Estimates, from a fitted model

# ML-estimated band gap [eV]; ML-estimated thermal conductivity [W/(m K)]
Ag$_{9}$K$_{4}$Sb$_{4}$Se$_{12}$ is 1.60, 0.27
AgMo$_{2}$O$_{8}$Rb$_{3}$ is 3.52, 0.9
ClCoLa$_{2}$O$_{6}$ is 2.34, 1.7
AsFe$_{2}$In$_{2}$Se$_{6}$Te is 1.01, 1.0
Cs$_{2}$Hf$_{3}$Hg$_{0.5}$Cd$_{0.5}$Se$_{8}$ is 1.55, 0.59
AsEuMoO$_{5}$Zn$_{2}$ is 1.44, 2.3
Rb$_{0.3}$K$_{0.7}$Br is 6.97, 2.1
Au$_{3}$B$_{4}$GdO$_{12}$ is 2.58, 5.0